These notes report only estimates from a machine-learned model of what the named methods would give, not calculations or measurements. Some random noise has been added.

For zinc at an interstitial site at the HfSi₂/Ge (110) interface (remark: an idealized interface), we find the ML-estimated DFT (r2SCAN) best-site segregation energy to be -2.4 eV.
Note that the ML-estimated DFT (r2SCAN) bulk-to-interface transfer energy (dopant energy at the best interface site minus that in the semiconductor) for a single nickel interstitial at the junction of NbGe₂ and Si (111) (remark: an idealized interface) is -1.40 eV.
For selenium occupying one Si site located at the Si (111)/Ru boundary (remark: an idealized interface), we find the ML-estimated DFT (r2SCAN) bulk-to-interface transfer energy (dopant energy at the best interface site minus that in the semiconductor) to be -1.92 eV.
For reference, the ML-estimated DFT (r2SCAN) segregation energy (energy change on moving the dopant from inside the semiconductor to its most stable interface site) for interstitial platinum placed at the Y-on-Si (110) interface (remark: an idealized interface) is about -3.25 eV.
For the interface segregation energy of an interface between HfRh (relaxed from COD 1522742) and Si (100) containing an interstitial hydrogen atom (remark: an idealized interface), ML-estimated DFT (r2SCAN) yields about -1.7 eV.
With the ML-estimated DFT (r2SCAN) functional, the interface segregation energy for the Zr₂Si (relaxed from COD 2310931)/Si (111) interface with an extra ruthenium atom between lattice sites (remark: an idealized interface) works out to -1.8 eV.
The interfacial segregation energy (energy at the preferred interface site, taking the semiconductor interior as zero) for one hafnium atom in an interstitial position at an interface site in the YGe/Si (111) stack (remark: an idealized interface), according to ML-estimated DFT (r2SCAN), is -1.9 eV.
